Estimates for ideal, clean interfaces

cubic TiTc(111)/cubic Si(100) interface / estimated r2SCAN+rVV10 (remark: this method failed a lab check: work of separation) / W_sep: 4.89 J m⁻²